These calculated values have been blurred a little, so none is exact

{"compound": "zinc-blende CdTe", "system": "Ga occupying one Cd site immediately neighbouring the In_Cd substitutional defect", "method": "approximate HSE06", "E(+2/0) − E_VBM [eV]": 1.51}
{"compound": "Hf0.5Zr0.5O2 in hafnia's polar orthorhombic form, with Hf and Zr in alternate (001) planes", "system": "Mg_Hf-W_Hf pair", "method": "approximate HSE06", "remark": "some electrons of Mg_Hf–W_Hf(-5) may be the host's own; Mg_Hf–W_Hf(-5) may not be converged", "(-3/-5) level measured from the valence band maximum [eV]": 5.5}
{"compound": "α-Al2O3", "system": "Mg_Al-V_O complex", "method": "approximate HSE06", "transition level above valence band (+1/0) [eV]": 4.25}
{"compound": "BN", "space_group": "F-43m", "system": "complex of oxygen at a nitrogen site and a V_B vacancy", "method": "approximate HSE06", "ε(+1/0) referenced to the valence band edge [eV]": 0.74}
{"compound": "2H-WSe2", "space_group": "P63/mmc", "system": "extra H atom between lattice sites immediately neighbouring Cl on the Se sublattice", "method": "approximate HSE06", "energy of the +2/+1 transition above the valence band top [eV]": 0.78}
{"compound": "baddeleyite-type HfO2", "system": "Ba_Hf-Li_i complex", "method": "approximate HSE06", "remark": "at or just beyond a band edge in HSE06", "transition level for -1/-3 relative to the VBM [eV]": 5.7}
{"compound": "wurtzite GaN", "system": "arsenic on the nitrogen site paired with lithium in place of one gallium atom", "method": "approximate HSE06", "remark": "As_N–Li_Ga can rearrange into a lower defect", "0/-1 charge-state transition energy above the VBM [eV]": 0.85}
{"compound": "m-ZrO2", "system": "nearest-neighbor pair of a hydrogen atom at an interstitial site and a missing zirconium atom", "method": "approximate HSE06", "remark": "the host may rearrange around v_Zr–H_i(0)", "0/-3 level relative to the VBM [eV]": 1.8}
{"compound": "bixbyite Y2O3", "system": "V_O defect next to N occupying one O site", "method": "approximate HSE06", "remark": "N_O–v_O(+6) has rearranged away from the named sites; N_O–v_O(+6) may not be converged; N_O–v_O(+5) may not be converged", "ε(+6/+5) above the valence band maximum [eV]": 0.53}
{"compound": "4H-SiC", "space_group": "P63mc", "system": "B_C-V_Si complex", "method": "approximate HSE06", "remark": "B_C–v_Si(0) can rearrange into a lower defect; B_C–v_Si(-1) can rearrange into a lower defect; B_C–v_Si can rearrange into a lower defect", "(0/-1) level measured from the valence band maximum [eV]": 1.24}
{"compound": "cubic ZnSe", "system": "Li_Zn-V_Zn pair", "method": "approximate HSE06", "remark": "Li_Zn–v_Zn can rearrange into a lower defect", "-2/-3 thermodynamic level (from VBM) [eV]": 1.49}
{"compound": "rock-salt MgO", "system": "Ti_Mg substitutional defect next to an interstitial H atom", "method": "approximate HSE06", "(+3/+2) level measured from the valence band maximum [eV]": 2.92}
{"compound": "α-quartz SiO2", "space_group": "P3221", "system": "As on the Si sublattice and one O atom in an interstitial position side by side", "method": "approximate HSE06", "remark": "the host may rearrange around As_Si–O_i(-3); As_Si–O_i(-3) may not be converged", "transition level above valence band (-1/-3) [eV]": 6.82}
{"compound": "zincite (ZnO)", "system": "one N atom in place of a host O atom in the first coordination shell of the Li-on-Zn substitution", "method": "approximate HSE06", "remark": "the host may rearrange around Li_Zn–N_O(+4); the host may rearrange around Li_Zn–N_O(+2)", "transition level above valence band (+4/+2) [eV]": 0.19}
{"compound": "β-Ga2O3", "system": "Sn on Ga's site next to a vacancy of Ga", "method": "approximate HSE06", "remark": "Sn_Ga–v_Ga(+2) can rearrange into a lower defect; the host may rearrange around Sn_Ga–v_Ga(+2); Sn_Ga–v_Ga can rearrange into a lower defect", "+2/0 thermodynamic level (from VBM) [eV]": 1.55}
{"compound": "rutile TiO2", "system": "fluorine on the oxygen site", "method": "approximate HSE06", "remark": "sensitive to the host's soft mode", "ε(+1/0) referenced to the valence band edge [eV]": 3.12}
{"compound": "orthorhombic Si2N2O", "system": "vacancy left by a missing O atom paired with H at an interstitial site at nearest-neighbour distance", "method": "approximate HSE06", "transition level above valence band (-1/-2) [eV]": 6.37}
{"compound": "rutile SnO2", "space_group": "P42/mnm", "system": "nearest-neighbour configuration of a vacancy on the Sn sublattice and the Nb_Sn substitutional defect", "method": "approximate HSE06", "remark": "the host may rearrange around Nb_Sn–v_Sn(0); Nb_Sn–v_Sn can rearrange into a lower defect", "E(0/-2) − E_VBM [eV]": 2.06}
{"compound": "bixbyite In2O3", "space_group": "Ia-3", "system": "vacancy on the indium site beside zinc on the indium site", "method": "approximate HSE06", "remark": "Zn_In–v_In(-4) may not be converged", "(-1/-4) level measured from the valence band maximum [eV]": 2.7}
{"compound": "quartz-type GeO2", "system": "single O vacancy adjacent to the V_O defect", "method": "approximate HSE06", "remark": "v_O–v_O(+2) may not be converged", "transition level above valence band (+2/0) [eV]": 2.76}
{"compound": "wurtzite AlN", "system": "Ca_Al-V_Al complex", "method": "approximate HSE06", "remark": "Ca_Al–v_Al(+2) can rearrange into a lower defect; the host may rearrange around Ca_Al–v_Al(+2); Ca_Al–v_Al(+1) can rearrange into a lower defect; the host may rearrange around Ca_Al–v_Al(+1); Ca_Al–v_Al can rearrange into a lower defect", "+2/+1 thermodynamic level (from VBM) [eV]": 0.62}
{"compound": "zinc-blende InP", "system": "nearest-neighbor pair of a P atom occupying an In site and a Cd_In substitution", "method": "approximate HSE06", "transition level above valence band (0/-1) [eV]": 0.98}
{"compound": "ZrSiO4", "space_group": "I41/amd", "system": "P at a Si site beside Al at a Si site", "method": "approximate HSE06", "transition level for +1/0 relative to the VBM [eV]": 0.16}
{"compound": "zinc-blende GaAs", "system": "S at a site normally held by As next to S at a site normally held by As", "method": "approximate HSE06", "remark": "the host may rearrange around S_As–S_As(0)", "+2/0 thermodynamic level (from VBM) [eV]": 1.06}